Estimated by a model fitted to DFT

When interstitial Cr diffusion in Ga2O3 (space group C2/m) (β-phase, charge +1) is calculated with ML-r2SCAN, the migration enthalpy is 0.31 eV.
When a complex of yttrium replacing a hafnium atom and a Li_i interstitial in monoclinic HfO2 is calculated with surrogate HSE06, the binding energy of the pair in charge state +1 is 0.13 eV.
We ran ML-predicted HSE06 on a single Zr atom replacing In and the Be-on-In substitution on neighbouring sites in bixbyite In2O3 (space group Ia-3) and found that its binding energy when E_F lies at the conduction band's bottom is 0.52 eV.
When the interstitial Sc atom in the +1 charge state in α-Al2O3 is calculated with surrogate r2SCAN, the activation energy for migration is 2.69 eV.
When a nearest-neighbor pair of zirconium replacing a titanium atom and an arsenic atom occupying a strontium site in tetragonal SrTiO3 is calculated with surrogate HSE06, the binding energy (positive if they attract) (As_Sr(-1) + Zr_Ti(0) → As_Sr–Zr_Ti(-1)) is 0.09 eV.
When a nearest-neighbor pair of S at a F site and a Mg_Ca substitution in fluorite CaF2 is calculated with surrogate HSE06, the binding energy when E_F lies at the conduction band's bottom is 0.61 eV.
We ran ML-predicted HSE06 on sodium at a zirconium site beside a F_O substitution in monoclinic ZrO2 (space group P21/c) (remark: shallow levels aren't counted) and found that its transition level above valence band (+2/0) is 0.48 eV.
We ran surrogate HSE06 on Nb substituting for Ga paired with Sn at a Ga site in wurtzite GaN and found that its binding energy when E_F lies at the valence band's top is -0.86 eV.